As3Be2SbSi2 [P1], neutral Be vacancy, Be-rich growth conditions | ML-r²SCAN+rVV10 | energy of formation 2.40 eV